At the ML-r2SCAN+rVV10 level, Cd(0001) on top of CaSnO3(001) (remark: this method failed a lab check) shows a work of separation of 0.78 J/m². At the ML-r2SCAN+rVV10 level, ordered Sr4Te2.5S0.5 in I-4, no. 82 shows a bulk modulus of 33.9 GPa. According to ML-HSE, Cu2W4O13 in P-1, no. 2 has an estimated band gap of 1.85 eV. According to an ML model of a dielectric-dependent hybrid with spin–orbit coupling, the β-Ga1.5In0.5O3/β-Ga2O3 interface on a (−201) β-Al0.75Ga1.25O3 substrate (remark: this method failed a lab check) has an electron barrier from the first layer into the second of 0.25 eV.